Machine-learning estimates, not calculations

2H-WSe2, (Sr_W–P_Se) defect complex | surrogate HSE (remark: shallow levels aren't counted) | E_CBM - E(−/2−) 0.3 eV
4H-SiC in P63mc, Ag on Si's site next to Ge on Si's site | surrogate HSE (remark: shallow levels aren't counted) | E_CBM - E(+/0) 2.97 eV
h-BN in P63/mmc, (O_N–F_N) defect complex | ML-predicted HSE (remark: shallow levels aren't counted) | E_CBM - E(2+/+) 3.8 eV
cubic InP in F-43m, (W_In–Ga_In) defect complex | ML-predicted HSE (remark: shallow levels aren't counted) | E_CBM - E(2+/+) 0.65 eV
wurtzite GaN in P63mc, vacancy of Ga next to a vacancy of Ga | ML-predicted HSE (remark: shallow levels aren't counted) | E_CBM - E(−/2−) 1.5 eV
wurtzite AlN in P63mc, (W_Al–Ge_Al) defect complex | surrogate HSE (remark: shallow levels aren't counted) | E_CBM - E(−/2−) 0.35 eV
α-Al2O3 in R-3c, S on O's site next to interstitial C | surrogate HSE (remark: shallow levels aren't counted) | E_CBM - E(6+/4+) 8.11 eV
Si2N2O in Cmc21, Ga on Si's site next to Ti on Si's site | ML-estimated HSE (remark: shallow levels aren't counted) | E_CBM - E(2−/3−) 0 eV
monoclinic ZrO2, (H_i–Cu_i) defect complex | surrogate HSE (remark: shallow levels aren't counted) | E_CBM - E(3+/2+) 3.13 eV
monoclinic Ga2O3, (Na_i–Ge_Ga) defect complex | estimated HSE (remark: shallow levels aren't counted) | E_CBM - E(2+/0) 0.15 eV
diamond cubic Si in Fd-3m, interstitial Cl next to interstitial Co | ML-HSE (remark: shallow levels aren't counted) | E_CBM - E(+/0) 0.47 eV
bixbyite In2O3 in Ia-3, Mo on In's site next to Re on In's site | ML-HSE (remark: shallow levels aren't counted) | E_CBM - E(4+/3+) 1.21 eV
cubic Y2O3 in Ia-3, (Sn_Y–Si_Y) defect complex | ML-predicted HSE (remark: shallow levels aren't counted) | E_CBM - E(0/2−) 0.85 eV
tetragonal SrTiO3 in I4/mcm, (W_Ti–C_Sr) defect complex | ML-estimated HSE (remark: shallow levels aren't counted) | E_CBM - E(−/2−) 0.17 eV
monoclinic HfO2, (Ni_i–S_O) defect complex | surrogate HSE (remark: shallow levels aren't counted) | E_CBM - E(−/2−) 0.34 eV
β-Si3N4 in P63/m, As on Si's site next to a vacancy of Si | ML-predicted HSE (remark: shallow levels aren't counted) | E_CBM - E(0/−) 4.59 eV